Surrogate-model predictions

| formula | functional | remark | work of separation W_sep [J m-2] |
|---|---|---|---|
| tetragonal Ta2Ni(110)/cubic Li2Se(111) | ML-r2SCAN+rVV10 | this method failed a lab check: work of separation | 1.43 |
| orthorhombic YGe(111)/tetragonal CuAl2(101) | ML-r2SCAN+rVV10 | - | 2.08 |
| cubic NiMnSb(100)/chalcopyrite MgGeP2(001) | ML-r2SCAN+rVV10 | this method failed a lab check: work of separation | 2.72 |
| trigonal NiTe2(0001)/cubic LaPb3(111) | ML-r2SCAN+rVV10 | - | 1.01 |
| orthorhombic Pd7Se4(010)/cubic Pd16S7(110) | ML-r2SCAN+rVV10 | - | 2.17 |
| tetragonal HfO2(100)/trigonal BaSb2O6(10-12) | ML-r2SCAN+rVV10 | - | 2.06 |
| B2 TiTc(111)/D88 Ti5Si3(0001) | ML-r2SCAN+rVV10 | - | 5.43 |
| Fm-3m Rh(111) on P-4m2 HgCdTe2(100) [zincblende (110)] | ML-r2SCAN+rVV10 | this method failed a lab check: work of separation | 1.81 |
| tetragonal Ni3P(110)/tetragonal Ta2Ni(110) | ML-r2SCAN+rVV10 | - | 4.59 |
| bcc Na(111)/InSe(0001) (P-6m2) | ML-r2SCAN+rVV10 | this method failed a lab check: work of separation | 0.58 |
| cubic Ar(110)/tetragonal CuGaS2(110) | ML-r2SCAN+rVV10 | - | 0.15 |
| rhombohedral PdCoO2(01-15)/tetragonal AlInP2(100) [zincblende (110)] | ML-r2SCAN+rVV10 | this method failed a lab check: work of separation | 1.94 |
| cubic BaS(100)/SiC(100) (F-43m) | ML-r2SCAN+rVV10 | - | 2.01 |
| Ba(110) on Al2SiO5(001) (andalusite structure) | ML-r2SCAN+rVV10 | this method failed a lab check: a work of adhesion's change between two substrates | 1.43 |
| Fm-3m Na2Se(111) on Pnma CaSnO3(010) | ML-r2SCAN+rVV10 | - | 1.11 |
| trigonal Sc2C(0001)/orthorhombic CaZrO3(010) | ML-r2SCAN+rVV10 | this method failed a lab check: work of separation | 1.75 |
| tetragonal SnO(001)/orthorhombic GeSe(100) | ML-r2SCAN+rVV10 | - | 0.33 |
| cubic Fe(110)/tetragonal CuMnAs(100) | ML-r2SCAN+rVV10 | - | 3.45 |
| fcc Pd(100)/cubic LaH2(111) | ML-r2SCAN+rVV10 | - | 3.48 |
| cubic BaSnO3(110)/cubic ScF3(100) | ML-r2SCAN+rVV10 | - | 1.9 |
| cubic NdSe(100)/SiC(110) (F-43m) | ML-r2SCAN+rVV10 | this method failed a lab check: work of separation | 1.88 |
| cubic YSb(100)/bcc V(110) | ML-r2SCAN+rVV10 | - | 2.58 |
| ZrSiO4(100)/Li(110) interface | ML-r2SCAN+rVV10 | this method failed a lab check: a work of adhesion's change between two substrates | 1.25 |
| orthorhombic CoGe2(111)/zinc-blende BeTe(110) | ML-r2SCAN+rVV10 | this method failed a lab check: work of separation | 0.72 |